Surrogate-model predictions

[ML-estimated r2SCAN+rVV10] LaSn3 (100) on top of AlP (100) (remark: this method failed a lab check: work of separation): work of separation = 1.5 J/m²
[ML-estimated r2SCAN+rVV10] InNbO4 (010) on top of ScAlO3 (100): work of separation = 1.5 J/m²
[ML-estimated r2SCAN+rVV10] Ti (10-11) on top of ScAl3 (100): work of separation = 4 J/m²
[ML-estimated r2SCAN+rVV10] Ni2Si (101) covered by Rh (001) (remark: this method has passed no lab check, and failed one on pairs that react): work of separation = 4.6 J/m²
[ML-estimated r2SCAN+rVV10] TiH2 (112) on top of MgPd (111): work of separation = 2.3 J/m²
[ML-estimated r2SCAN+rVV10] W2C (010) on top of CaAl4O7 (100) (remark: this method failed a lab check: work of separation): work of separation = 1.7 J/m²
[ML-estimated r2SCAN+rVV10] IrGe4 (10-11) on top of PtAs2 (100) (remark: this method failed a lab check: work of separation): work of separation = 1.7 J/m²
[ML-estimated r2SCAN+rVV10] Ta5Si3 (110) on top of Co2B (110): work of separation = 5 J/m²
[ML-estimated r2SCAN+rVV10] TaB2 (0001) on top of NaCl (100) (remark: this method failed a lab check: work of separation): work of separation = 0.4 J/m²
[ML-estimated r2SCAN+rVV10] Ni (111) on top of V (100): work of separation = 4.8 J/m²
[ML-estimated r2SCAN+rVV10] ZrH2 (101) on top of TiSi (001): work of separation = 2.1 J/m²
[ML-estimated r2SCAN+rVV10] Ba(110) on Ti-ended PbTiO3(100) (tetragonal perovskite structure) (remark: this method failed a lab check: a work of adhesion's change between two substrates): work of separation = 2 J/m²